Surrogate-model predictions

orthorhombic Zr3AlN (001) on top of rhombohedral PtTe (0001) by ML-r2SCAN+rVV10 => W_sep 1.89 J/m²
trigonal SiO2 (10-10) on top of orthorhombic CdP2 (010) by ML-r2SCAN+rVV10 => W_sep 1.51 J/m²
hexagonal Dy (0001) on top of rhombohedral NiBr2 (0001) by ML-r2SCAN+rVV10 (remark: this method failed a lab check: work of separation) => W_sep 1.12 J/m²
C2/m TaSb2(20-1) on Fm-3m NdTe(100) by ML-r2SCAN+rVV10 => W_sep 1.17 J/m²
Re(0001) on WSi2(110) (molybdenum disilicide structure) by ML-r2SCAN+rVV10 (remark: this method has passed no lab check, and failed one on pairs that react) => W_sep 4.78 J/m²
cubic LaCd (100) on top of trigonal SrMg2As2 (0001) by ML-r2SCAN+rVV10 (remark: this method failed a lab check: work of separation) => W_sep 1.27 J/m²
K (110) on ReB2 (10−10) by ML-r2SCAN+rVV10 (remark: this method has passed no lab check, and failed one on pairs that react) => W_sep 1.58 J/m²
P31c Si3N4(10-10) on F-43m BeTe(110) by ML-r2SCAN+rVV10 => W_sep 1.85 J/m²
Ba (110) on NiGe (111) by ML-r2SCAN+rVV10 (remark: this method has passed no lab check, and failed one on pairs that react) => W_sep 2.02 J/m²
Pnnm Pd2B(010) on F-43m ZnS(110) by ML-r2SCAN+rVV10 (remark: this method failed a lab check: work of separation) => W_sep 1.07 J/m²
cubic LuMg (100) on top of monoclinic SrAl4O7 (110) by ML-r2SCAN+rVV10 (remark: this method failed a lab check: work of separation) => W_sep 2.47 J/m²
tetragonal Ta2Ni (110) on top of cubic TbZn (100) by ML-r2SCAN+rVV10 => W_sep 4.02 J/m²